ML-DFT (r2SCAN) gives orthorhombic LaPt5As3 (Cmcm, orthorhombic) an imaginary part of the interband dielectric function at 1 eV of 29.3.
ML-DFT (r2SCAN) predicts that tetragonal Ca3Mg6Al6Zn (P-4m2, tetragonal) has an imaginary part of the interband dielectric function at 1 eV of 22.9.
ML-DFT (r2SCAN) predicts that tetragonal Ni5Ir4Pt (P4/mmm, tetragonal) has an imaginary part of the interband dielectric function at 1 eV of 72.
ML-r2SCAN+rVV10 predicts that La4Al8Bi2Sb9N7 (Cm) has an imaginary part of the interband dielectric function at 1 eV of 3.83.
ML-DFT (r2SCAN) gives tetragonal TaIn2Al4 (I4/mmm, tetragonal) an imaginary part of the interband dielectric function at 1 eV of 29.1.
ML-DFT (r2SCAN) gives orthorhombic Ni3Ag3Ge2Se (Immm, orthorhombic) an imaginary part of the interband dielectric function at 1 eV of 27.3.
ML-DFT (r2SCAN) predicts that hexagonal Ti4SnC2Sb (P-6m2, hexagonal) has an imaginary part of the interband dielectric function at 1 eV of 32.4.
ML-r2SCAN+rVV10 gives monoclinic Y6Pd2Se3S2 (C2/m, monoclinic) an imaginary part of the interband dielectric function at 1 eV of 20.1.